* Mg₂SiO₄(100) with a Cr(110) overlayer: ML-r2SCAN+rVV10 with HSE06 band edges n-type Schottky barrier 2.74 eV